Approximate values from a learned model for real and hypothetical materials (not simulated directly):

At the ML-r2SCAN meta-GGA level, the Zn$_{3}$Ti/Al$_{2}$O$_{3}$ interface (remark: a learned potential made the glass; this method failed a lab check) shows an effective work function of 3.82 eV.

At the ML-r2SCAN meta-GGA level, NiPd on amorphous Al2O3 (remark: a learned potential made the glass; this method failed a lab check) shows an effective work function of 4.80 eV.

At the ML-r2SCAN meta-GGA level, the largely disordered PtTi/HfSiO$_{4}$ interface (remark: a learned potential made the glass; this method failed a lab check) shows an effective work function of 4.16 eV.

At the ML-r2SCAN meta-GGA level, Y3Mo on amorphous Al2O3 (remark: a learned potential made the glass; this method failed a lab check) shows an effective work function of 3.38 eV.

According to ML-r2SCAN meta-GGA, the Sb$_{3}$Au/ZrO$_{2}$ interface (remark: a learned potential made the glass; this method failed a lab check) has an effective work function of 4.59 eV.

At the ML-r2SCAN meta-GGA level, the WSi$_{3}$/ZrO$_{2}$ interface, interfacial oxygen 4.5 nm⁻² (remark: a learned potential made the glass; this method failed a lab check) shows an effective work function of 3.97 eV.

At the ML-r2SCAN meta-GGA level, the IrY/ZrO$_{2}$ interface (remark: a learned potential made the glass; this method failed a lab check) shows an effective work function of 3.62 eV.

According to ML-r2SCAN meta-GGA, the crystalline Ti$_{3}$MoC$_{4}$/HfO$_{2}$ interface, interfacial oxygen 4.5 nm⁻² (remark: a learned potential made the glass; this method failed a lab check) has an effective work function of 3.85 eV.

At the ML-r2SCAN meta-GGA level, the BeZr/ZrO$_{2}$ interface, interfacial oxygen 2 nm⁻² (remark: a learned potential made the glass; this method failed a lab check) shows an effective work function of 3.61 eV.

According to ML-r2SCAN meta-GGA, Ta3Ru on amorphous ZrO2 (remark: a learned potential made the glass; this method failed a lab check) has an effective work function of 3.96 eV.

According to ML-r2SCAN meta-GGA, the Al$_{3}$Ti/Al$_{2}$O$_{3}$ interface (remark: a learned potential made the glass; this method failed a lab check) has an effective work function of 3.70 eV.

At the ML-r2SCAN meta-GGA level, V3Cr on amorphous ZrO2 (remark: a learned potential made the glass; this method failed a lab check) shows an effective work function of 3.93 eV.